Estimates, from a fitted model

For each compound: ML-estimated mean atomic volume [Å³ per atom]; ML-estimated polycrystalline shear modulus [GPa]
Cd1 Ge3 K2 Se8, 29 10.9
In1 Ni1 Te1, 21 30.7
CsRb2ZnCl5, 32 7.3
BeC$_4$ON$_2$H$_4$Br$_2$, 13.7 6.3
HoSn2Ge2, 23 33.6
Ca2 Nd3 O6, 15.4 58
Ba2 Ca1 O6 Sb2, 18.7 25.8
Mg1 O6 Os1 Sr2, 12.3 62
Li2HfTe3O12, 11.4 67
B10 Dy3 Ni29 Si4, 10.8 88
Ag3 Cr1 Ir2 O9, 12.9 24.3
Te3H8WC10N2, 14.3 7.5
FeH12C8Br2Cl2O2, 12.5 5.8
Nb1 P1 Pd1, 14.5 75
Cs1 Eu3 F10 (Fm-3m), 16.0 24.8
O12 Tb2 W3, 14.3 36.1